ML estimates for possibly hypothetical materials.

Crystal	Method	Remark	Elastic modulus [GPa]
zirconium-nickel-iridium-boron glass (42 at.% Zr, 38 at.% Ni, 3 at.% Ir and 17 at.% B)	ML-DFT-r2SCAN	a learned potential made the glass; the modulus is about 15% above a fully relaxed glass's	111